Surrogate-model predictions

polar orthorhombic HfO2 [No. 29], substitutional Ca on the Hf site next to substitutional Si on the O site
functional: estimated HSE
remark: shallow levels aren't counted
E_CBM - E(3-/4-): 2.13 eV